Rough figures, taken from calculations and perturbed at random

monoclinic zirconium dioxide, Sc–vacancy pair moving on the Zr sublattice, 5- charge state by approximate r2SCAN (remark: The guest and the vacancy have formal charges of one sign, so they may repel, and be kept together only by the definition) → barrier to migration in the [0 0 1] direction 2.5 eV
wurtzite ZnO (P63mc), Ag on Zn's site by approximate HSE06 → trap level E_t − E_v (+1/0) 0.3 eV
anatase titanium dioxide, missing O atom next to Y incorporated on the Ti sublattice by approximate HSE06 (remark: Y_Ti–v_O(+1) is lower with its parts further apart) → pairing energy for Y(Ti)⁻¹ + v(O)⁺² ⇌ (Y(Ti)–v(O))⁺¹ (positive means attraction) 0.44 eV
2H-WSe2 (P63/mmc), N on Se's site next to interstitial H by approximate HSE06 → pairing energy for E_F = E_v + E_g/2 (positive means attraction) 2.17 eV
wurtzite aluminum nitride (P6₃mc), missing Al atom next to Ca incorporated on the Al sublattice by approximate HSE06 (remark: the host may rearrange around Ca_Al–v_Al(0); Ca_Al–v_Al can rearrange into a lower defect; v_Al can rearrange into a lower defect) → pairing energy for neutral pair from neutral constituents (positive means attraction) 1.42 eV
beta-gallium(III) oxide (C2/m), N incorporated on the O sublattice next to Li incorporated on the Ga sublattice by approximate HSE06 → pairing energy for Li(Ga)⁰ + N(O)⁺² ⇌ (Li(Ga)–N(O))⁺² (positive means attraction) 3.01 eV
diamond-cubic germanium, interstitial H next to interstitial F by approximate HSE06 → pairing energy for p-type limit, E_F = E_v (positive means attraction) 0.5 eV
diamond cubic silicon, vacancy next to Al at a substitutional site by approximate HSE06 → pairing energy for Al(Si)⁻¹ + v(Si)⁻¹ ⇌ (Al(Si)–v(Si))⁻² (positive means attraction) 0.92 eV
α-gallium nitride, Zn incorporated on the Ga sublattice next to As incorporated on the N sublattice by approximate HSE06 (remark: As_N–Zn_Ga can rearrange into a lower defect) → pairing energy for As(N)⁺¹ + Zn(Ga)⁻¹ ⇌ (As(N)–Zn(Ga))⁰ (positive means attraction) 1.13 eV
diamond (carbon), interstitial H next to Si at a substitutional site by approximate HSE06 → pairing energy for n-type limit, E_F = E_c (positive means attraction) 0.12 eV
quartz-type germania, missing O atom by approximate HSE06 (remark: at or just beyond a band edge in HSE06) → trap depth E_c − E_t (0/-1) -0.23 eV
bixbyite In2O3 (Ia-3), interstitial H next to interstitial O by approximate HSE06 → pairing energy for neutral pair from neutral constituents (positive means attraction) 0.43 eV
copper(I) oxide (Pn3̄m), interstitial H next to Na incorporated on the Cu sublattice by approximate HSE06 → pairing energy for Na(Cu)⁰ + Hᵢ⁰ ⇌ (Na(Cu)–Hᵢ)⁰ (positive means attraction) -0.06 eV
alpha-quartz silica, missing O atom next to P incorporated on the Si sublattice by approximate HSE06 → pairing energy for neutral pair from neutral constituents (positive means attraction) 1.76 eV
HfO2 (Pca21), F on O's site next to Zr on Hf's site by approximate HSE06 (remark: some electrons of F_O–Zr_Hf(-3) may be the host's own) → trap level E_t − E_v (0/-3) 5.84 eV
zincblende gallium arsenide, As antisite on the Ga site next to an As antisite on the Ga site by approximate HSE06 (remark: the host may rearrange around As_Ga–As_Ga(0)) → pairing energy for As(Ga)⁰ + As(Ga)⁰ ⇌ (As(Ga)–As(Ga))⁰ (positive means attraction) 0.67 eV